crystal & symmetry & theory & remark & result \\
\hline
ZnS(001) contacted by Zr3Au & - & ML-r²SCAN with HSE06 band edges & this method failed a lab check & electron barrier height 0.93 eV \\
Li2PbSnCl6 & #146 & ML-r²SCAN+rVV10 & - & m_h 2.82 m_0 \\
film of Cu(100) [Fm-3m] on BeS(110) [F-43m] & - & ML-r²SCAN+rVV10 with HSE06 band edges & this method failed a lab check & electron barrier height 1.54 eV \\
Rb2Na3InO4 & #14 & ML-r²SCAN & - & conduction-band effective mass 0.39 m_0 \\